{"compound": "Zn2(SeO4)(TeO3)", "space_group": "P2_1", "method": "ML-HSE06", "electronic permittivity": 3.30}
{"compound": "MgMoN2", "space_group": "Pbcm", "method": "ML-r2SCAN", "remark": "without LO-TO splitting", "highest zone-center phonon [cm⁻¹]": 784}